Predictions of a model fitted to DFT for real and hypothetical materials (not simulated directly):

amorphous AlYO3 on monolayer MoS2 by ML-r2SCAN with hybrid band edges (remark: a learned potential made the glass; this method failed a lab check) → electron injection barrier 3.13 eV
TaCoSi2 (Pnnm, orthorhombic), neutral cobalt vacancy, Co-rich limit by ML-DFT-r2SCAN → formation enthalpy 1.72 eV
Zn2ZrO4 (P4122) by ML-DFT-r2SCAN → optical permittivity ε_opt 4.24
AlSb3O9 (I-4, tetragonal), neutral oxygen vacancy, O-rich limit by ML-DFT-r2SCAN → formation enthalpy 2.69 eV
RaCeCdSbSe2 (Cmcm, orthorhombic) by ML-DFT-r2SCAN → estimated band-gap energy 0.46 eV
BaCuOSe (R-3, rhombohedral) by ML-r2SCAN+rVV10 (remark: without LO-TO splitting) → maximum zone-center phonon frequency (no LO-TO splitting) 537 cm^-1
C16H24N6O8 (P-1, triclinic), substitutional beryllium on the hydrogen site, optimal growth conditions for forming the defect by ML-r2SCAN with HSE06 band edges (remark: further charges may be stable) → formation energy for E_F in the middle of the band gap 1.99 eV
Li2La3C (C2/m) by ML-DFT-r2SCAN → bulk modulus K 21.5 GPa
NaHoO2 (C2/c, monoclinic) by ML-r2SCAN+rVV10 → hole eff. mass 3.03 m_0
Ta3In on amorphous ZrO2 with 2 O/nm² between them by ML-DFT-r2SCAN (remark: a learned potential made the glass) → work of separation with slabs frozen at the interface geometry 2.78 J/m²
Pt(111) on MoN-ended MoN(11−20) (δ-MoN structure) by ML-r2SCAN+rVV10 (remark: this method failed a lab check) → work of separation W_sep 3.78 J/m²
Sb2O2(S2O5)(SO3)2 (Pc) by ML-DFT-r2SCAN → hole eff. mass 7.0 m_0
SrNd2Bi2O7 (I4/mmm, tetragonal) by ML-TASK (remark: 4f levels left out) → estimated band-gap energy 1.86 eV
TiSe2–ML PtSe2 interface by ML-r2SCAN+rVV10 with HSE06 band edges (remark: this method failed a lab check) → n-type barrier height 1.24 eV
Zn2Mn3O8 (P4332) by ML-r2SCAN+U → bulk modulus K 158 GPa
Sr3Si2C2O6 (P-31m, trigonal) by ML-r2SCAN+rVV10 → estimated band-gap energy 3.04 eV